Surrogate-model predictions

At the ML-estimated r²SCAN+rVV10 level, Fm-3m La(111) on I4/m Nb5Se4(110) shows a work of separation of 1.98 J/m².